Zn₁₀CdSi₉Ni₆ [Ama2] by ML-r²SCAN → estimated VBM–CBM gap 0.0 eV
As20O3 [R-3m] by ML-r2SCAN+D4 → K0 30 GPa
ZrO₂ with a BeCa overlayer by ML-r²SCAN (remark: a learned potential made the glass) → unrelaxed work of separation 3.3 J m-2
LuAuO₂ [R3̄m], neutral vacant O site (VO), μ_O at the O-rich limit by ML-r²SCAN → defect formation energy 4.4 eV
Sc10Ta2Co16Re7Ge5 [P3] by ML-r2SCAN, quasi-harmonic to first order → r²SCAN orientation-averaged coefficient of linear thermal expansion at 300 K 8 ×10⁻⁶ K⁻¹
ScGaHfO₅ [C2/c] by ML-HSE → estimated VBM–CBM gap 5.7 eV
Mn₇Pt₉ [I4/mmm] by ML-r²SCAN → K0 188 GPa
R-3m Bi2Te2Se(0001) on Fm-3m Ba2MgWO6(110) by ML-r2SCAN+rVV10 with HSE06 band edges → VBO (Bi₂Te₂Se relative to Ba₂MgWO₆) 1.9 eV
V [Pm3̄n], Cu in dilute solid solution by ML-r²SCAN → heat of solution ΔH_sol from the pure element 0.1 eV
amorphous HfO2-SiO2-Nb2O5 (30.1 mol% SiO2 and 7.5 mol% Nb2O5, balance HfO2) by ML-r2SCAN+rVV10 (remark: a learned potential made the glass) → density 6.5 g/cm³
S₄Sb₄₅Se₅₁ glass by ML-r²SCAN (remark: a learned potential made the glass) → εs 29
CrV₂Se₆ [C2/m] by ML-PBEsol with spin–orbit coupling → room-temperature resistivity 129 μΩ·cm
P213 RhSi(100) on Fm-3m CaS(100), fit 2 by ML-r2SCAN+rVV10 with HSE06 band edges (remark: this method failed a lab check) → Ec − EF at the interface 1.3 eV
amorphous Si51Al18Ge16Zr15 oxide by ML-r2SCAN+rVV10 (remark: a learned potential made the glass) → elastic modulus (E) 71 GPa
RhTiTaO6 [P42nm] by ML-r2SCAN+U → estimated VBM–CBM gap 1.4 eV
In₂O₃(100) (Ia3̄) on a MoSe₂(0001) (P6₃/mmc) substrate by ML-r2SCAN+rVV10 with HSE06 band edges → VBO (In₂O₃ relative to MoSe₂) -1.8 eV
Cr(110) (Im3̄m)/K₂PtCl₄(100) (P4/mmm) Schottky contact by ML-r2SCAN+rVV10 with HSE06 band edges (remark: this method failed a lab check) → Ec − EF at the interface 1.1 eV
Ta₂₄Os₅Au₃ [P4/mmm] by ML-r²SCAN → plasma frequency 3.6 eV
LiCrF₄ [P2₁/c], Li self-interstitial (Liᵢ), growth conditions giving the lowest defect formation energy by ML-r2SCAN with HSE06 band edges (remark: further charges may be stable) → formation energy (EF = Eg/2) 0.0 eV
(110)-oriented Mn₂Sb₂O₇ surface [C2/m], from the bulk band edges by ML-HSE → IP 6.6 eV
Sr₆CaHf(BO₃)₆ [R3̄], Na dopant on a Ca site (NaCa), growth conditions giving the lowest defect formation energy by ML-r2SCAN with HSE06 band edges (remark: further charges may be stable) → formation energy (EF = Eg/2) -0.5 eV
junction between β-Al₀.₂₅In₀.₅Ga₁.₂₅O₃ and β-(AlₓGa₁₋ₓ)₂O₃ (x = 0.375) grown on β-Al₀.₅Ga₁.₅O₃(010) by an ML model of a dielectric-dependent hybrid with spin–orbit coupling (remark: this method failed a lab check) → VBO (β-Al₀.₂₅In₀.₅Ga₁.₂₅O₃ relative to β-Al₀.₇₅Ga₁.₂₅O₃) 0.2 eV
Dy₃Se₂ [R3̄m] by ML-LDA (remark: 4f levels left out) → estimated VBM–CBM gap 0.0 eV
1L-Bi₂Te₃ contacted by Hf(101̄0) by ML-r2SCAN+rVV10 with HSE06 band edges (remark: this method failed a lab check) → Ec − EF at the interface -0.6 eV
Sn₅InSe [P4/mmm], neutral vacant Se site (VSe), μ_Se at the Se-rich limit by ML-r²SCAN → defect formation energy 1.6 eV
LaSb35 [P4/mmm], (001) surface by ML-r²SCAN → specific surface energy 0.2 J m-2
InAl₂Sb₃ [I4̄m2], temperature: 300 by ML-r2SCAN+rVV10 → κL (avg., isotopically pure, 300 K, r2SCAN-BTE) 17 W m⁻¹ K⁻¹
stack of two InCl₃ monolayers by ML-r2SCAN+rVV10 (remark: this method failed a lab check) → energy per unit area required to separate the layers 0.17 J m-2
(010)-oriented Hf₃Mn₂Pd₆ surface [Pmmn] by ML-r²SCAN → specific surface energy 1.8 J m-2
Mg₀.₈₇Zr₀.₁₃O₁.₁₃ glass by ML-r2SCAN+rVV10 (remark: a learned potential made the glass) → per-atom formation energy -3.0 eV/atom
Cd₅GeBr₁₂ [C2/m] by ML-HSE → estimated VBM–CBM gap 3.3 eV
amorphous Ba94Hf6 oxide by ML-r²SCAN (remark: a learned potential made the glass) → εs 18